Estimated by a model fitted to DFT

Ti2N(111)/Au(111) by surrogate r2SCAN+rVV10 -> work of separation W_sep 3.45 J/m²
P63/mmc MnAs(10-10) on Cmcm ScGe2(001) by surrogate r2SCAN+rVV10 -> work of separation W_sep 1.53 J/m²
MoP2(021)/SrMg2N2(0001) by surrogate r2SCAN+rVV10 (remark: this method failed a lab check: work of separation) -> work of separation W_sep 1.08 J/m²
Nb(110) on a LaAlO3(11−20) substrate by surrogate r2SCAN+rVV10 (remark: this method failed a lab check: a work of adhesion's change between two substrates) -> work of separation W_sep 1.96 J/m²
WB(001)/LaH2(110) by surrogate r2SCAN+rVV10 -> work of separation W_sep 1.91 J/m²
Fm-3m ThN(111) on F-43m BP(111)B by surrogate r2SCAN+rVV10 (remark: this method failed a lab check: work of separation) -> work of separation W_sep 3.04 J/m²
R-3 MgPdF6(01-12) on R-3 ZnSnF6(01-12) by surrogate r2SCAN+rVV10 -> work of separation W_sep 1.09 J/m²
TiAl(101) on a LiF(001) substrate by surrogate r2SCAN+rVV10 (remark: this method failed a lab check: a work of adhesion's change between two substrates) -> work of separation W_sep 0.36 J/m²
P63/mmc Ti3Al(20-21) on I4/mmm Pt2Si(112) by surrogate r2SCAN+rVV10 -> work of separation W_sep 4.08 J/m²
TaIr3(100)/BeO(10-10) by surrogate r2SCAN+rVV10 (remark: this method failed a lab check: work of separation) -> work of separation W_sep 1.58 J/m²
TiAl(101)/ZrRu(100) by surrogate r2SCAN+rVV10 -> work of separation W_sep 4.64 J/m²
InP(110)/perovskite CaSnO3(010) by surrogate r2SCAN+rVV10 -> work of separation W_sep 0.99 J/m²